PtGe contact on 6H-SiC(0001) by ML-r²SCAN → interface energy E_int 1.2 J/m2
Ni4B3 contact on ZnO(0001) by ML-r²SCAN → interface energy E_int 1.3 J/m2